{"compound": "Rb2PbZr3O8", "space_group": "R3m", "method": "ML-r2SCAN shifted to the HSE06 gap", "n_o(589 nm)": 2.03}
{"compound": "NaSr2NpO6", "space_group": "R3", "method": "ML-r2SCAN shifted to the HSE06 gap + spin-orbit coupling", "n_o(589 nm)": 2.00}
{"compound": "La2SF4", "space_group": "R-3m", "method": "ML-r2SCAN shifted to the HSE06 gap", "n_o(589 nm)": 1.97}
{"compound": "Na4Li8Mg3U9N24", "space_group": "P-4m2", "method": "ML-r2SCAN shifted to the HSE06 gap + spin-orbit coupling", "n_o(589 nm)": 3.10}
{"compound": "CsTl2AlF6", "space_group": "R-3m", "method": "ML-r2SCAN shifted to the HSE06 gap", "n_o(589 nm)": 1.67}
{"compound": "ThCrF6", "space_group": "R-3m", "method": "ML-r2SCAN shifted to the HSE06 gap", "n_o(589 nm)": 1.53}
{"compound": "KDyTe2", "space_group": "R-3m", "method": "ML-r2SCAN+rVV10 shifted to the HSE06 gap", "n_o(589 nm)": 2.86}
{"compound": "rubidium hexafluorobismuthate", "space_group": "R-3", "method": "ML-r2SCAN shifted to the HSE06 gap", "n_o(589 nm)": 1.54}